Approximate values: calculated results with some random noise added.

Approximate HSE06 predicts the migration energy in the (0 0 1) plane for interstitial Zn (Zn_i) diffusion in 4H-SiC (charge state 0) to be about 1.03 eV.
Note that the approximate r2SCAN+rVV10 work of separation W_sep for the NiAl (110)–Mo-terminated MoB2 (0001) interface is about 4.0 J m⁻².
Estimated binding energy ((Ge_La-H_i)[2-] formed from Ge_La[-] + H_i[-], energy cost of separating the pair) for a Ge substitutional on La next to an interstitial H atom in hexagonal La2O3 (P-3m1) (remark: the host may rearrange around Ge_La–H_i(-2)) (approximate r²SCAN): about 0.2 eV.
If you need the work of separation W_sep for Fm-3m YSe(100) on Fm-3m CrN(100) (remark: this method failed a lab check: work of separation), approximate r2SCAN+rVV10 gives 1.50 J m⁻².
Entry for a vertical CaI2/MoS2 heterostructure of monolayers (remark: this method failed a lab check: barrier for holes): approximate r2SCAN+rVV10 with HSE06 band edges valence-band edge of MoS2 above that of CaI2 = 1.30 eV.
